Estimated by a model fitted to DFT

cuprite (Cu2O), Fe_Cu-C_O associate by estimated HSE (remark: shallow levels aren't counted) => transition level below conduction band (+1/0) 1.81 eV